monoclinic C$_{12}$H$_{10}$NiN$_2$O$_6$ in Cc | ML-r²SCAN+rVV10 | elastic constant (C12) 20 GPa
cubic CoCl (cobalt monochloride) in Fm$\bar{3}$m | ML-r²SCAN | Young's modulus 43 GPa
orthorhombic rubidium potassium sodium oxide Rb2KNaO2 in Pnnm, No. 58 | ML-r²SCAN+rVV10 shifted to the HSE06 gap | onset of direct absorption at 10 per μm 4.0 eV
CsFeICl6 in Cm | ML-r²SCAN+U+rVV10 shifted to the HSE06 gap | refractive index at 589 nm 2.2
orthorhombic Sr$_3$InAs$_3$ in Pnma, temperature: 300 K | ML-r²SCAN+rVV10 | median speed (heat carriers) 1.9 km/s
V2CoAg2P3O16 in P2/m | ML-r²SCAN+U | log moment slope with log volume 0.0
triclinic K$_2$Au$_2$SnS$_4$ in P$\bar{1}$, S-site O | ML-r²SCAN+rVV10 with HSE06 band edges (remark: further charges may be stable) | transition level below conduction band (+1/0) 2.6 eV
Ti12InAg3N8 in Cmcm | ML-r²SCAN | net moment 0.00 μB/atom
monoclinic Hf$_4$MnPd$_3$ in Pm | ML-r²SCAN | elastic constant (C44) 57 GPa
rhombohedral Sc$_4$RhCuAu$_2$ in R$\bar{3}$m | ML-r²SCAN | interband ε2 (5 eV) 9
tetragonal Rh$_5$NiZn$_4$ in P4/mmm | ML-r²SCAN | states at the Fermi level 0.51 per eV per atom
La2Pd4YSi3 in P-4m2 | ML-r²SCAN | interband ε2 (0.5 eV) 67